Learned estimates of DFT results for real and hypothetical materials (not simulated directly):

Crystal & Symmetry & System & Method & Remark & Result \\
\hline
(10-11)-oriented trigonal Mg$_{2}$BaCl$_{6}$ surface & P-31m & - & ML-r²SCAN & - & valence band maximum below the vacuum level 7.7 eV \\
beryllium telluride (111)B [F-43m]/lead selenide (111) [Fm-3m] heterointerface & - & - & ML-r²SCAN+rVV10 with HSE06 band edges & - & valence band offset of BeTe with respect to PbSe -0.1 eV \\
(112)-oriented tetragonal ZnLa$_{2}$SrO$_{5}$ surface & I4/mcm & - & an ML model of the study of adsorption in HSE06+D4 (starting from r²SCAN's structures) & - & HSE06-D4 adsorption energy of CO -0.9 eV \\
amorphous Ti$_{0.59}$Zr$_{0.41}$O$_{2}$ & - & - & ML-r²SCAN+rVV10 & a learned potential made the glass & density 4.6 g/cm^3 \\
a-Al$_{2}$O$_{3}$ with a Ta$_{3}$Ru overlayer, interfacial oxygen 7 nm⁻² & - & - & ML-r²SCAN & a learned potential made the glass; this method failed a lab check & effective metal work function 4.3 eV \\
orthorhombic Zn$_{4}$Mn$_{4}$Zr$_{3}$Hf & Imma & - & ML-r²SCAN & - & B$_{0}$ 96 GPa \\
tetragonal CuSrTeF & P4/nmm & Ru$_\text{Sr}$ defect & ML-r²SCAN with HSE06 band edges & further charges may be stable & acceptor level (0/−) above E$_{v}$ 1.0 eV \\
GeSbSe3 & R-3 & at 300 K & ML-r²SCAN+rVV10 & - & lattice thermal conductivity κ$_{l}$ in the absence of isotopic disorder 1.8 W/m·K \\
CaZn2SeO6 & C2/c & - & ML-r²SCAN & without LO-TO splitting & highest Γ-point phonon frequency 742 1/cm \\
amorphous Ge$_{0.28}$Sb$_{0.03}$Te$_{0.69}$ & - & - & ML-r²SCAN & a learned potential made the glass & static relative permittivity 30 \\
strontium stannate/K$_{0.5}$Na$_{0.5}$NbO$_{3}$ grown on SrTiO$_{3}$(001) & - & - & an ML model of a dielectric-dependent hybrid + SOC & this method failed a lab check & valence band offset of SrSnO$_{3}$ with respect to K$_{0.5}$Na$_{0.5}$NbO$_{3}$ -0.6 eV \\
monoclinic Sn$_{2}$K$_{2}$S$_{5}$ & C2/c & - & ML-r²SCAN and r²SCAN+rVV10 & - & total (electronic + ionic) dielectric constant 11 \\
monoclinic AuSbS & P2$_{1}$ & T = 300 K & ML-r²SCAN & - & lattice thermal conductivity κ$_{l}$ in the absence of isotopic disorder 3 W/m·K \\
Hf$_{2}$N$_{2}$S(01-11) [P-3m1]/calcium fluoride (110) [Fm-3m] heterointerface & - & - & ML-r²SCAN+rVV10 with HSE06 band edges & - & valence band offset of Hf$_{2}$N$_{2}$S with respect to CaF$_{2}$ 5.5 eV \\
amorphous Ga–In–Sn–Al–O (13.7 at.% Ga, 10.3 at.% In, 9.9 at.% Sn, 4.2 at.% Al and 62 at.% O) & - & - & ML-r²SCAN+rVV10 & a learned potential made the glass & density 5.9 g/cm^3 \\
hexagonal ZrSc$_{2}$N & P6$_{3}$/mmc & - & ML-GGA-PBEsol & - & B$_{0}$ 103 GPa \\
rhombohedral Al$_{31}$IrSb$_{8}$As$_{24}$ & R3m & T = 300 K & ML-r²SCAN+rVV10 & - & lattice thermal conductivity κ$_{l}$ in the absence of isotopic disorder 25 W/m·K \\
InGaAs (68.75% In)/In$_{0.875}$Al$_{0.125}$As$_{0.5625}$P$_{0.4375}$ grown on InP(001) & - & - & ML-HSE06 + SOC & this method failed a lab check & valence band offset of In$_{0.6875}$Ga$_{0.3125}$As with respect to In$_{0.875}$Al$_{0.125}$As$_{0.5625}$P$_{0.4375}$ 0.2 eV \\
(0001)-oriented trigonal FrGeSe$_{3}$ surface & P-31m & - & ML-r²SCAN & - & surface formation energy 0.1 J m⁻² \\
C17H15NO & P-1 & - & ML-r²SCAN+rVV10 & - & effective hole mass 9 m_e \\
triclinic Ti$_{16}$InBi$_{7}$O$_{44}$ & P1 & - & ML-r²SCAN & - & average linear thermal expansivity at T = 300 K 7 ppm/°C \\
hexagonal MoSnS$_{2}$ & P-6m2 & - & ML-HSE & - & predicted band gap 0.0 eV \\
ZrTa2TiSbAs & P-43m & - & ML-r²SCAN, quasi-harmonic to first order & - & r2SCAN-calculated average linear thermal expansivity at T = 300 K 7 ppm/°C \\
orthorhombic FeNaKGeO$_{4}$ & P2$_{1}$2$_{1}$2 & - & ML-r²SCANh & - & total (electronic + ionic) dielectric constant 8 \\
monoclinic SnCaTe$_{2}$ & Pm & - & ML-r²SCAN+rVV10 & - & effective hole mass 0.20 m_e \\
amorphous La$_{0.7}$Si$_{0.3}$O$_{1.65}$ & - & - & ML-r²SCAN with HSE06's shift & a learned potential made the glass; this method failed a lab check & predicted optical band gap E$_{g}$ from the Tauc plot 5.6 eV \\
hexagonal CuPaAs & P-6m2 & - & ML-r²SCAN & - & B$_{0}$ 130 GPa \\
VRh/silicon(110) interface & - & - & ML-r²SCAN & - & interface energy -0.6 J m⁻² \\
a-SiO$_{2}$/(Be,Pr)O$_{x}$/a-HfO$_{2}$ (Be:Pr = 50:50 in the interlayer) & - & - & ML-r²SCAN & a learned potential made the glass; this method failed a lab check; the HfO2 is largely crystalline & threshold voltage shift ΔV$_{th}$ -0.33 V \\
tetragonal SrCa$_{3}$O$_{6}$ & P4/nmm & - & ML-r²SCAN+rVV10 & without LO-TO splitting & highest Γ-point phonon frequency 956 1/cm \\
CdMgSe (6.25% Cd)/Al$_{0.3125}$Ga$_{0.6875}$As$_{0.3125}$P$_{0.6875}$ grown on GaAs(001) & - & - & ML-HSE06 + SOC & this method failed a lab check & conduction band offset of Al$_{0.3125}$Ga$_{0.6875}$As$_{0.3125}$P$_{0.6875}$ with respect to Cd$_{0.0625}$Mg$_{0.9375}$Se -0.1 eV \\
tetragonal Fe$_{2}$Ga & I4/mmm & - & ML-r²SCAN, quasi-harmonic to first order & - & r2SCAN-calculated average linear thermal expansivity at T = 300 K 14 ppm/°C \\